Estimates from a network trained on simulations for materials that may not exist (not calculations):

## a-Sc₅₅S₃₀Te₁₅
ML-r²SCAN+rVV10 results
remark: a learned potential made the glass
elastic modulus (E): 72 GPa

## amorphous 78ZrO₂–22GeO₂ (mol%)
ML-r²SCAN+rVV10 results
remark: a learned potential made the glass
elastic modulus (E): 124 GPa

## a-Y₂Se₆₈Te₃₀
ML-r²SCAN+rVV10 results
remark: a learned potential made the glass
elastic modulus (E): 15.2 GPa

## amorphous 53.9Bi₂O₃–20Al₂O₃–26.1ZnO (mol%)
ML-r²SCAN+rVV10 results
remark: a learned potential made the glass
elastic modulus (E): 56 GPa

## amorphous C76B14Si10 at 2.391 g/cm³
ML-r²SCAN+rVV10 results
remark: a learned potential made the glass
elastic modulus (E): 261 GPa

## a-Si₇₀H₁₆C₁₄ (ρ = 2.250 g/cm³)
ML-r²SCAN+rVV10 results
remark: a learned potential made the glass
elastic modulus (E): 112 GPa

## amorphous C79H6N5Si10 at 3.075 g/cm³
ML-r²SCAN+rVV10 results
remark: a learned potential made the glass
elastic modulus (E): 513 GPa

## a-P₃₀Ge₃₅S₃₅
ML-r²SCAN+rVV10 results
remark: a learned potential made the glass
elastic modulus (E): 36.8 GPa

## amorphous Si33Zn33Sn18Ni16 oxide
ML-r²SCAN+rVV10 results
remark: a learned potential made the glass
elastic modulus (E): 90 GPa

## amorphous Al63N29La8 oxide
ML-r²SCAN+rVV10 results
remark: a learned potential made the glass
elastic modulus (E): 118 GPa

## a-Ge₂₉As₁₁Te₃₅Si₂₅
ML-r²SCAN+rVV10 results
remark: a learned potential made the glass
elastic modulus (E): 36.0 GPa

## amorphous La38Mg22Zr29N11
ML-r²SCAN results
remark: a learned potential made the glass; the modulus is about 15% above a fully relaxed glass's
elastic modulus (E): 43.4 GPa

## a-Si₀.₈₁P₀.₁₉O₁.₀₉₂N₀.₆₆₉
ML-r²SCAN+rVV10 results
remark: a learned potential made the glass
elastic modulus (E): 124 GPa

## Ta₅₅Ni₂₄P₁₀B₁₁ metallic glass
ML-r²SCAN results
remark: a learned potential made the glass; the modulus is about 15% above a fully relaxed glass's
elastic modulus (E): 182 GPa

## amorphous 90Y₂O₃–10Sc₂O₃ (mol%)
ML-r²SCAN+rVV10 results
remark: a learned potential made the glass
elastic modulus (E): 113 GPa

## amorphous 70.1ZrO₂–17.5Al₂O₃–12.3B₂O₃ (mol%)
ML-r²SCAN+rVV10 results
remark: a learned potential made the glass
elastic modulus (E): 129 GPa

## a-As₃₀S₁₁Se₅₉
ML-r²SCAN+rVV10 results
remark: a learned potential made the glass
elastic modulus (E): 13.7 GPa

## a-Zr₂₃B₅₁Cu₂₄Ti₂
ML-r²SCAN results
remark: a learned potential made the glass; the modulus is about 15% above a fully relaxed glass's
elastic modulus (E): 182 GPa

## amorphous Ir71Bi27Hf2 oxide
ML-r²SCAN+rVV10 results
remark: a learned potential made the glass
elastic modulus (E): 71 GPa

## amorphous 48SiO₂–35.1GeO₂–17In₂O₃ (mol%)
ML-r²SCAN+rVV10 results
remark: a learned potential made the glass
elastic modulus (E): 69 GPa

## a-Ca₀.₅₂Zr₀.₄₈O₁.₃₇₂N₀.₀₇₂
ML-r²SCAN+rVV10 results
remark: a learned potential made the glass
elastic modulus (E): 98 GPa

## a-Na₁₀Te₉₀
ML-r²SCAN+rVV10 results
remark: a learned potential made the glass
elastic modulus (E): 20.4 GPa

## a-C₇₈H₂₂ (ρ = 2.340 g/cm³)
ML-r²SCAN+rVV10 results
remark: a learned potential made the glass
elastic modulus (E): 308 GPa

## amorphous Ba55Ga14Si6Se25
ML-r²SCAN+rVV10 results
remark: a learned potential made the glass
elastic modulus (E): 26.2 GPa

## Ca₅₀Mg₄₆La₄ metallic glass
ML-r²SCAN results
remark: a learned potential made the glass; the modulus is about 15% above a fully relaxed glass's
elastic modulus (E): 22.9 GPa

## Mo₇₃Si₂₇ metallic glass
ML-r²SCAN results
remark: a learned potential made the glass; the modulus is about 15% above a fully relaxed glass's
elastic modulus (E): 203 GPa

## amorphous Fe51Ni28P21
ML-r²SCAN results
remark: a learned potential made the glass; the modulus is about 15% above a fully relaxed glass's
elastic modulus (E): 138 GPa

## amorphous 38.9Al₂O₃–61.1ZnO (mol%)
ML-r²SCAN+rVV10 results
remark: a learned potential made the glass
elastic modulus (E): 118 GPa

## a-Si₂₁Se₃Te₇₆
ML-r²SCAN+rVV10 results
remark: a learned potential made the glass
elastic modulus (E): 16.2 GPa

## Ti₆₄Fe₂₁B₁₅ metallic glass
ML-r²SCAN results
remark: a learned potential made the glass; the modulus is about 15% above a fully relaxed glass's
elastic modulus (E): 117 GPa

## amorphous Zn48W30Ge22 oxide
ML-r²SCAN+rVV10 results
remark: a learned potential made the glass
elastic modulus (E): 57 GPa

## amorphous 57PbO–43ZrO₂ (mol%)
ML-r²SCAN+rVV10 results
remark: a learned potential made the glass
elastic modulus (E): 50.3 GPa